{"compound": "KTl₃(SeO₃)₂", "space_group": "C2/m", "system": "at 300 kelvin", "method": "ML-r²SCAN", "κL (isotopically pure) [W m⁻¹ K⁻¹]": 0.51}
{"compound": "glassy Ga25.8Sn8.9W2.2O63.1", "method": "ML-r²SCAN with HSE06's shift", "remark": "a learned potential made the glass; this method failed a lab check", "predicted Tauc optical gap [eV]": 3.33}
{"compound": "Mg₉In₁₄GeS₃₂", "space_group": "R3m", "method": "ML-HSE06", "predicted energy band gap [eV]": 1.53}
{"compound": "SrCa₃TiN₄", "space_group": "Cc", "system": "Cu substitutional on N (Cu(N)), under the most favorable growth conditions for the defect", "method": "ML-r²SCAN with HSE06 band edges", "remark": "further charges may be stable", "formation energy (EF = Eg/2) [eV]": 2.31}